Learned estimates of DFT results for known or invented materials (not simulated directly).

Calculations on NaPu₂PaGa₂N₆ in R3m, No. 160 with ML-r2SCAN yield a lattice contribution to the thermal conductivity at room temperature (directional average, single isotope per element, r2SCAN + BTE) of 9.4 W/mK. Calculations on Co₂Ga₄O₉ in Pc, No. 7 (at 300 kelvin) with ML-r2SCAN yield a κL (isotopically pure) of 12.4 W/mK. With ML-r2SCAN+rVV10, we obtain for BaCa₂Sb₂ in P-3m1, No. 164 (at 300 kelvin) a κL (isotopically pure) of 3.6 W/mK. With ML-r2SCAN, we obtain for HfTiO₄ in P-1, No. 2 a lattice contribution to the thermal conductivity at room temperature (directional average, single isotope per element, r2SCAN + BTE) of 5.5 W/mK. Calculations on Ba₂RuO₂Se₂ in C2/m, No. 12 (at 300 kelvin) with ML-r2SCAN yield a κL (isotopically pure) of 4.9 W/mK. With ML-r2SCAN+rVV10, we obtain for SnPbS₂ in P2₁/m, No. 11 a lattice contribution to the thermal conductivity at room temperature (directional average, single isotope per element, r2SCAN + BTE) of 1.62 W/mK. With ML-r2SCAN+rVV10, we obtain for Rb₄BiSbCl₁₂ in I4₁/amd, No. 141 (at 300 kelvin) a κL (isotopically pure) of 0.38 W/mK. With ML-r2SCAN, we obtain for K2MgMo3O8 in R3m (temperature: 300) a lattice contribution to the thermal conductivity at room temperature (directional average, single isotope per element, r2SCAN + BTE) of 6.6 W/mK. With ML-r2SCAN+rVV10, we obtain for YSeF in P-3m1, No. 164 (temperature: 300) a lattice contribution to the thermal conductivity at room temperature (directional average, single isotope per element, r2SCAN + BTE) of 4.8 W/mK. Calculations on LiAcOBr₂ in R-3, No. 148 with ML-r2SCAN yield a lattice contribution to the thermal conductivity at room temperature (directional average, single isotope per element, r2SCAN + BTE) of 1.66 W/mK. With ML-r2SCAN+rVV10, we obtain for LiTlCdSe3 in R-3c a lattice contribution to the thermal conductivity at room temperature (directional average, single isotope per element, r2SCAN + BTE) of 1.12 W/mK. Calculations on K₄Ge₂B₆Se₇ in P1, No. 1 with ML-r2SCAN yield a lattice contribution to the thermal conductivity at room temperature (directional average, single isotope per element, r2SCAN + BTE) of 0.48 W/mK. With ML-r2SCAN+rVV10, we obtain for PAs₂O₄ in P1, No. 1 (at 300 kelvin) a κL (isotopically pure) of 1.41 W/mK. Calculations on Sc₂SiO₅ in P2₁/c, No. 14 (at 300 kelvin) with ML-r2SCAN yield a κL (isotopically pure) of 4.4 W/mK. Calculations on YCr3S6 in Pmmm (temperature: 300) with ML-r2SCAN+rVV10 yield a lattice contribution to the thermal conductivity at room temperature (directional average, single isotope per element, r2SCAN + BTE) of 5.4 W/mK. Calculations on Na₅NF₂ in R-3m, No. 166 (at 300 kelvin) with ML-r2SCAN yield a κL (isotopically pure) of 1.76 W/mK.